## KNbB₂O₆ (No. 15)
ML-r2SCAN results
r2SCAN electronic dielectric constant: 3.36

## CuCo2AuO4 (P-6m2)
ML-HSE06 results
electronic dielectric constant: 8.4

## HgZnAs₄ (No. 76)
ML-r2SCANh results
electronic dielectric constant: 12.2

## GaP₃O₉ (gallium metaphosphate) (No. 15)
ML-HSE06 results
electronic dielectric constant: 2.48

## ErMnNbCrO₇ (No. 15)
ML-r2SCAN+U and HSE06 results
electronic dielectric constant: 4.89

## RbNaThBr₆ (No. 163)
ML-HSE06 results
electronic dielectric constant: 2.73

## SrCaInF₇ (No. 36)
ML-HSE06 results
electronic dielectric constant: 2.19

## InP3O9 (P1)
ML-r2SCAN results
electronic dielectric constant: 2.52

## CuGa₂VN₄ (No. 121)
ML-r2SCAN results
electronic dielectric constant: 10.1

## SbAsSe₃ (No. 144)
ML-r2SCAN results
r2SCAN electronic dielectric constant: 11.8

## GdScZn₃IrO₉ (No. 14)
ML-r2SCAN and HSE06 results
electronic dielectric constant: 5.86

## Zn(OH)I (No. 62)
ML-HSE06 results
electronic dielectric constant: 3.56

## Ba₃Sn₂ (No. 96)
ML-r2SCAN results
r2SCAN electronic dielectric constant: 19.5

## HgZn3Te4 (Pmn21)
ML-r2SCAN results
r2SCAN electronic dielectric constant: 8.6

## YAl3N4 (Amm2)
ML-r2SCAN results
r2SCAN electronic dielectric constant: 5.04

## TlPbPO4 (P21/m)
ML-HSE06, on the structure from r2SCAN results
ε_∞ (HSE06): 3.74

## Ca₂Te₃O₈ (No. 2)
ML-HSE06 results
electronic dielectric constant: 3.49

## V₂Cr₇Te₂P₄O₂₈ (No. 12)
ML-PBEsol+U results
electronic dielectric constant: 4.61

## Mg₂Si₅O₁₂ (No. 46)
ML-HSE06 results
electronic dielectric constant: 2.17

## LaCaON (Pca21)
ML-r2SCAN results
electronic dielectric constant: 4.85

## Lu₈BeSn₆O₂₅ (No. 92)
ML-HSE06 results
electronic dielectric constant: 3.67

## C₉H₆CrO₃ ((benzene)tricarbonylchromium) (No. 11)
ML-r2SCAN results
electronic dielectric constant: 3.13

## Ba2YFeO5 (P21/c)
ML-r2SCAN+U and HSE06 results
electronic dielectric constant: 3.79

## NiSe₂O₅ (nickel diselenite) (No. 15)
ML-HSE06 results
electronic dielectric constant: 3.67

## In₆O₇ (No. 3)
ML-r2SCAN results
r2SCAN electronic dielectric constant: 6.38

## Zr₃N₂O₃ (No. 214)
ML-r2SCAN results
r2SCAN electronic dielectric constant: 5.63

## NiTiSi₂O₇ (No. 1)
ML-r2SCAN+U and HSE06 results
electronic dielectric constant: 3.48

## Ca(YO)₂(PO₄)₂ (No. 43)
ML-r2SCAN+U and HSE06 results
electronic dielectric constant: 2.90

## BaYAlTiO₆ (No. 146)
ML-r2SCAN results
r2SCAN electronic dielectric constant: 4.62

## FrAsTeO6 (P-31c)
ML-r2SCAN results
electronic dielectric constant: 3.05

## RbHS₂O₇ (No. 14)
ML-r2SCAN results
r2SCAN electronic dielectric constant: 2.20

## Y2TiO5 (Pnma)
ML-r2SCAN results
electronic dielectric constant: 4.16